formula & theory & remark & work of separation [J/m²] \\
\hline
Au(001) on AlN(10−10) (wurtzite type) & ML-r2SCAN+rVV10 & this method failed a lab check & 1.90 \\
W(110) on B-terminated MoB2(0001) (rhombohedral MoB2 type) & ML-r2SCAN+rVV10 & this method failed a lab check & 5.40 \\
TiN(001) on Y2SiO5(001) (X2 oxyorthosilicate type) & ML-r2SCAN+rVV10 & this method failed a lab check & 1.10 \\
AgMg(110) on Ta2O5(110) (B-type pentoxide type) & ML-r2SCAN+rVV10 & this method failed a lab check & 1.22 \\
Re(0001) on Nb-terminated Nb2AlC(0001) (211 MAX type) & ML-r2SCAN+rVV10 & this method failed a lab check & 5.61 \\
Ba(110) on S-terminated Ti2SC(0001) (211 MAX type) & ML-r2SCAN+rVV10 & this method failed a lab check & 2.15 \\
V(110) on Ca-terminated CaTiO3(010) (orthorhombic perovskite type) & ML-r2SCAN+rVV10 & this method failed a lab check & 1.78 \\
Rh(111) on HfN(110) (rock salt structure) & ML-r2SCAN+rVV10 & this method failed a lab check & 4.51 \\